These calculated values have been blurred a little, so none is exact

Within approximate HSE06, interstitial In in charge state +3 in quartz-type GeO2 is found to have a migration enthalpy (along [0 0 1]) of 0.7 eV. Vacancy-mediated La diffusion in HfO2 (space group Pca21) (polar orthorhombic, on Hf's site, paired with a vacancy of Hf, charge -5) was studied in approximate HSE06 (remark: The r2SCAN search in 96 sites also met a path whose top is at only about 2.7 eV), where its migration enthalpy (within the (0 1 0) plane) equals 3.21 eV. Diffusing Ge interstitials in charge state +2 in diamond was studied in approximate HSE06, where its migration barrier (in all three dimensions) equals 4.79 eV. Fe in interstitial configuration in the +2 charge state in CdTe (space group F-43m) (zinc-blende, unpaired electrons: 4) was studied in approximate r2SCAN (remark: The search reached its limit of time before it had tried every likely hop, so a lower path is likelier than usual), where its migration enthalpy (in all three dimensions) equals 0.51 eV.